Predictions of a model fitted to DFT:

- amorphous SiO2/HfO2 with an oxide layer of 50% Be and 50% Mg: ML-r²SCAN (remark: a learned potential made the glass; this method failed a lab check; the HfO2 is largely crystalline) threshold shift -0.148 V
- amorphous SiO2/HfO2 with an oxide layer of 75% Zr and 25% Ga: ML-r²SCAN (remark: a learned potential made the glass; this method failed a lab check; the HfO2 is largely crystalline) threshold shift -0.048 V
- amorphous SiO2/HfO2 with an oxide layer of 50% Ca and 50% Yb, at 3.6×10¹⁴ cations/cm²: ML-r²SCAN (remark: a learned potential made the glass; this method failed a lab check; the HfO2 is largely crystalline) threshold shift -0.602 V
- a-SiO2/a-HfO2 heterostructure with a ternary oxide interlayer of 75 cation% Ta and 25 cation% In: ML-r²SCAN (remark: a learned potential made the glass; this method failed a lab check; the HfO2 is largely crystalline) threshold shift -0.159 V
- a-SiO2/a-HfO2 heterostructure with a ternary oxide interlayer of 50 cation% Ra and 50 cation% V: ML-r²SCAN (remark: a learned potential made the glass; this method failed a lab check; the HfO2 is largely crystalline) threshold shift -0.764 V
- amorphous SiO2/HfO2 with an oxide layer of 75% La and 25% Ca: ML-r²SCAN (remark: a learned potential made the glass; this method failed a lab check; the HfO2 is largely crystalline) threshold shift -0.736 V
- a-SiO2/a-HfO2 heterostructure with a ternary oxide interlayer of 75 cation% Ta and 25 cation% Nb: ML-r²SCAN (remark: a learned potential made the glass; this method failed a lab check; the HfO2 is largely crystalline) threshold shift -0.207 V
- amorphous SiO2/HfO2 with an oxide layer of 75% Sn and 25% Yb: ML-r²SCAN (remark: a learned potential made the glass; this method failed a lab check; the HfO2 is largely crystalline) threshold shift -0.052 V
- a-SiO2/a-HfO2 heterostructure with a ternary oxide interlayer of 75 cation% W and 25 cation% Nb: ML-r²SCAN (remark: a learned potential made the glass; this method failed a lab check; the HfO2 is largely crystalline) threshold shift -0.204 V
- a-SiO2/a-HfO2 heterostructure with a ternary oxide interlayer of 75 cation% Sr and 25 cation% Nb: ML-r²SCAN (remark: a learned potential made the glass; this method failed a lab check; the HfO2 is largely crystalline) threshold shift -0.963 V
- amorphous SiO2/HfO2 with a mixed-oxide dipole layer (50% Al, 50% In, 10.9×10¹⁴ cations/cm²): ML-r²SCAN (remark: a learned potential made the glass; this method failed a lab check; the HfO2 is largely crystalline) threshold shift -0.015 V
- a-SiO2/a-HfO2 heterostructure with a ternary oxide interlayer of 75 cation% Te and 25 cation% Nb: ML-r²SCAN (remark: a learned potential made the glass; this method failed a lab check; the HfO2 is largely crystalline) threshold shift -0.803 V
- a-SiO2/a-HfO2 heterostructure with a ternary oxide interlayer of 75 cation% Zr and 25 cation% V: ML-r²SCAN (remark: a learned potential made the glass; this method failed a lab check; the HfO2 is largely crystalline) threshold shift -0.144 V
- a-SiO2/a-HfO2 heterostructure with a ternary oxide interlayer of 75 cation% Al and 25 cation% Bi: ML-r²SCAN (remark: a learned potential made the glass; this method failed a lab check; the HfO2 is largely crystalline) threshold shift -0.133 V
- a-SiO2/a-HfO2 heterostructure with a ternary oxide interlayer of 75 cation% Gd and 25 cation% Sc: ML-r²SCAN (remark: a learned potential made the glass; this method failed a lab check; the HfO2 is largely crystalline) threshold shift -0.380 V
- a-SiO2/a-HfO2 heterostructure with a ternary oxide interlayer of 50 cation% Sc and 50 cation% Ti: ML-r²SCAN (remark: a learned potential made the glass; this method failed a lab check; the HfO2 is largely crystalline) threshold shift -0.070 V
- a-SiO2/a-HfO2 heterostructure with a ternary oxide interlayer of 50 cation% Dy and 50 cation% V: ML-r²SCAN (remark: a learned potential made the glass; this method failed a lab check; the HfO2 is largely crystalline) threshold shift -0.222 V
- a-SiO2/a-HfO2 heterostructure with a ternary oxide interlayer of 75 cation% B and 25 cation% Li: ML-r²SCAN (remark: a learned potential made the glass; this method failed a lab check; the HfO2 is largely crystalline) threshold shift -0.582 V
- amorphous SiO2/HfO2 with an oxide layer of 75% Gd and 25% Ag: ML-r²SCAN (remark: a learned potential made the glass; this method failed a lab check; the HfO2 is largely crystalline) threshold shift -0.717 V
- amorphous SiO2/HfO2 with an oxide layer of 75% Nd and 25% Sc: ML-r²SCAN (remark: a learned potential made the glass; this method failed a lab check; the HfO2 is largely crystalline) threshold shift -0.492 V
- a-SiO2/a-HfO2 heterostructure with a ternary oxide interlayer of 50 cation% Tb and 50 cation% Li: ML-r²SCAN (remark: a learned potential made the glass; this method failed a lab check; the HfO2 is largely crystalline) threshold shift -0.687 V
- a-SiO2/a-HfO2 heterostructure with a ternary oxide interlayer of 50 cation% B and 50 cation% Li: ML-r²SCAN (remark: a learned potential made the glass; this method failed a lab check; the HfO2 is largely crystalline) threshold shift -0.714 V
- a-SiO2/a-HfO2 heterostructure with a ternary oxide interlayer of 75 cation% Ta and 25 cation% V: ML-r²SCAN (remark: a learned potential made the glass; this method failed a lab check; the HfO2 is largely crystalline) threshold shift -0.285 V
- GaO_x-inserted amorphous SiO2/HfO2 at a cation dose of 3.6×10¹⁴ cm⁻²: ML-r²SCAN (remark: a learned potential made the glass; this method failed a lab check; the HfO2 is largely crystalline) threshold shift 0.134 V